Surrogate-model predictions

crystal  functional  remark  work of separation [J/m²]
corundum-type In$_2$O$_3$(01−12)/Au(001) interface  ML-predicted r²SCAN+rVV10  this method failed a lab check: a work of adhesion's change between two substrates  1.3
ZnWO$_4$(010)/Ir(001) interface  ML-predicted r²SCAN+rVV10  this method failed a lab check: a work of adhesion's change between two substrates  1.1
YGe(001)/TiB(001) interface  ML-predicted r²SCAN+rVV10  -  2.6
I4/mcm W2B(101) on Pm-3m HoHg(111)  ML-predicted r²SCAN+rVV10  -  3.4
CaAg(010)/Fe(110) interface  ML-predicted r²SCAN+rVV10  -  2.3
bcc W(110)/TbZn(100) interface  ML-predicted r²SCAN+rVV10  -  3.7
Ta$_3$N$_5$(001)/CaCl$_2$(010) interface  ML-predicted r²SCAN+rVV10  -  0.6
rutile-type SiO$_2$(110)/AgMg(110) interface  ML-predicted r²SCAN+rVV10  this method failed a lab check: a work of adhesion's change between two substrates  1
Cmcm TiSi2(021) on Pnnm Pd2B(110)  ML-predicted r²SCAN+rVV10  -  2.5
V$_2$C(110)/RbBr(100) interface  ML-predicted r²SCAN+rVV10  this method failed a lab check: work of separation  0.7
YF$_3$(010)/V$_2$O$_5$(001) interface  ML-predicted r²SCAN+rVV10  -  0.2
GaAsO$_4$(0001)/La$_4$Ti$_3$O$_{12}$(0001) interface  ML-predicted r²SCAN+rVV10  -  2
Fm-3m Au(110) on Pm-3n Nb3Au(100)  ML-predicted r²SCAN+rVV10  -  3.8
TiW(110) [bcc (110)]/RuSi(100) interface  ML-predicted r²SCAN+rVV10  this method failed a lab check: work of separation  4.7
I41md TaP(103) on R-3m Ca2PI(0001)  ML-predicted r²SCAN+rVV10  this method failed a lab check: work of separation  0.2
Fd-3m LuRh2(110) on Pm-3m HoMg(100)  ML-predicted r²SCAN+rVV10  -  3.7